Estimates, from a fitted model

# ML-estimated formation enthalpy per atom [eV per atom]; ML-estimated hardness [GPa]
Ti4As3 is -0.99 7.6
Cs2GeB2Se6 is -0.70 1.79
Ba3Fe8Ge2O18 is -2.08 5.6
cesium aluminum hydride is -0.31 1.22
BaLiN [F-43m] is -0.55 3.13
Cs2CdH4 is -0.23 1.21
Cs2NaGaH6 is -0.28 2.18
ZrHf2 [Fd-3m] is -0.05 2.51
Rb6PS5I is -1.30 0.73
Cs2CrS4 is -1.06 1.19
bismuth stannate is -1.66 8.6
Pd5Ge3 is -0.54 4.30
VCl5 is -1.08 0.98
Sc3AlV9GaO30 is -2.69 5.9
MnFe2S4 is -0.68 2.49
CsZrF5 is -3.80 2.03
AlBi3Ce3Pd3 is -0.91 3.78
KAsF4 is -2.51 0.75
Nb2Ni2Sn [P42/mnm] is -0.30 8.0
Mg0.9Cd0.1Se is -1.43 1.64
Fe2MoO6 is -1.78 7.0
Mn3Cu2 is 0.00 4.17
Ba2P is -0.95 1.47
Mg3Al is -0.03 1.30